ML estimates for known or invented materials (not calculations).

[ML-r²SCAN+rVV10] glassy indium aluminum scandium oxide (Al/(In+Al+Sc) = 0.22, Sc/(In+Al+Sc) = 0.09) (remark: a learned potential made the glass): gravimetric density = 5.93 g/cm³
[ML-r²SCAN+rVV10] glassy Si–Te–Se (27 at.% Si, 21 at.% Te and 52 at.% Se) (remark: a learned potential made the glass): gravimetric density = 3.79 g/cm³
[ML-r²SCAN+rVV10] amorphous Hf79Ta12Ge9 oxide (remark: a learned potential made the glass): gravimetric density = 8.84 g/cm³
[ML-r²SCAN+rVV10] amorphous Ag69Ga17Zr14 oxide (remark: a learned potential made the glass): gravimetric density = 6.80 g/cm³
[ML-r²SCAN+rVV10] amorphous Al67Ag20Ta13 oxide (remark: a learned potential made the glass): gravimetric density = 4.91 g/cm³
[ML-r²SCAN] melt-quenched amorphous Ni–Ta–Zr–Cu (51 at.% Ni, 24 at.% Ta, 14 at.% Zr and 11 at.% Cu) (remark: a learned potential made the glass): gravimetric density = 11.00 g/cm³
[ML-r²SCAN+rVV10] glassy Zr-La-O-N (cation ratio Zr:La = 54:46, N/(N+O) = 0.22) (remark: a learned potential made the glass): gravimetric density = 5.83 g/cm³
[ML-r²SCAN+rVV10] glassy Ge–As–Te–Se (26 at.% Ge, 14 at.% As, 45 at.% Te and 15 at.% Se) (remark: a learned potential made the glass): gravimetric density = 5.11 g/cm³
[ML-r²SCAN+rVV10] glassy TeBiHfZrOx (Te:Bi:Hf:Zr = 70:22:5:3) (remark: a learned potential made the glass): gravimetric density = 6.34 g/cm³
[ML-r²SCAN+rVV10] glassy Ga–As–Sb (34 at.% Ga, 60 at.% As and 6 at.% Sb) (remark: a learned potential made the glass): gravimetric density = 5.24 g/cm³
[ML-r²SCAN+rVV10] glassy Ga–Si–Sb–S (27 at.% Ga, 29 at.% Si, 20 at.% Sb and 24 at.% S) (remark: a learned potential made the glass): gravimetric density = 4.17 g/cm³
[ML-r²SCAN+rVV10] glassy Ge–Sb–Te (17 at.% Ge, 40 at.% Sb and 43 at.% Te) (remark: a learned potential made the glass): gravimetric density = 5.84 g/cm³
[ML-r²SCAN+rVV10] amorphous Te69As5In26 (remark: a learned potential made the glass): gravimetric density = 5.76 g/cm³
[ML-r²SCAN+rVV10] glassy aluminum bismuth lanthanum oxide (Al0.86Bi0.09La0.05O1.5) (remark: a learned potential made the glass): gravimetric density = 4.08 g/cm³
[ML-r²SCAN+rVV10] amorphous B10Si4Te57S29 (remark: a learned potential made the glass): gravimetric density = 4.45 g/cm³
[ML-r²SCAN+rVV10] glassy Si-B-O-N (cation ratio Si:B = 83:17, N/(N+O) = 0.1) (remark: a learned potential made the glass): gravimetric density = 2.21 g/cm³
[ML-r²SCAN] melt-quenched amorphous W–Cu–Y (47 at.% W, 40 at.% Cu and 13 at.% Y) (remark: a learned potential made the glass): gravimetric density = 12.59 g/cm³
[ML-r²SCAN+rVV10] amorphous Hf81Si19 oxide (remark: a learned potential made the glass): gravimetric density = 8.09 g/cm³
[ML-r²SCAN+rVV10] glassy InPOx (In:P = 86:14) (remark: a learned potential made the glass): gravimetric density = 6.30 g/cm³
[ML-r²SCAN] melt-quenched amorphous Fe–Si–B (68 at.% Fe, 13 at.% Si and 19 at.% B) (remark: a learned potential made the glass): gravimetric density = 6.89 g/cm³
[ML-r²SCAN+rVV10] glassy Zr-Hf-Al-O-N (cation ratio Zr:Hf:Al = 40:39:21, N/(N+O) = 0.3) (remark: a learned potential made the glass): gravimetric density = 6.97 g/cm³
[ML-r²SCAN+rVV10] glassy Ge–As–Te–Se (11 at.% Ge, 22 at.% As, 28 at.% Te and 39 at.% Se) (remark: a learned potential made the glass): gravimetric density = 4.76 g/cm³
[ML-r²SCAN+rVV10] glassy zirconium hafnium germanium oxide (Hf/(Zr+Hf+Ge) = 0.29, Ge/(Zr+Hf+Ge) = 0.08) (remark: a learned potential made the glass): gravimetric density = 6.59 g/cm³
[ML-r²SCAN] amorphous Ta70P21Si9 (remark: a learned potential made the glass): gravimetric density = 13.66 g/cm³
[ML-r²SCAN+rVV10] glassy scandium oxide (remark: a learned potential made the glass): gravimetric density = 3.81 g/cm³
[ML-r²SCAN+rVV10] amorphous Si66Sc22Y12 oxide (remark: a learned potential made the glass): gravimetric density = 2.96 g/cm³
[ML-r²SCAN+rVV10] glassy SiBYOx (Si:B:Y = 74:19:7) (remark: a learned potential made the glass): gravimetric density = 2.36 g/cm³
[ML-r²SCAN+rVV10] amorphous Ni62W25Mg13 oxide (remark: a learned potential made the glass): gravimetric density = 5.86 g/cm³
[ML-r²SCAN+rVV10] glassy AlWSrOx (Al:W:Sr = 51:28:21) (remark: a learned potential made the glass): gravimetric density = 4.59 g/cm³
[ML-r²SCAN+rVV10] glassy Si–Te (6 at.% Si and 94 at.% Te) (remark: a learned potential made the glass): gravimetric density = 5.52 g/cm³
[ML-r²SCAN+rVV10] amorphous Si75B25 oxynitride with 42% N (remark: a learned potential made the glass): gravimetric density = 2.44 g/cm³
[ML-r²SCAN+rVV10] amorphous Ni40La33Hf27 oxide (remark: a learned potential made the glass): gravimetric density = 7.19 g/cm³